Calculated results with some random noise added

m-HfO2, C in place of one O atom next to Lu replacing a Hf atom by approximate HSE06 -> binding energy (positive if they attract) (C_O(+4) + Lu_Hf(-1) → C_O–Lu_Hf(+3)) 0.79 eV
4H-SiC, nearest-neighbour configuration of Ge on the Si sublattice and one O atom in an interstitial position by approximate HSE06 -> charge-conserving binding energy for Ge_Si(0) + O_i(0) → Ge_Si–O_i(0) -0.08 eV
corundum (Al2O3), Zn on Al's site next to interstitial H by approximate HSE06 -> +1/0 charge-state transition energy above the VBM -0.01 eV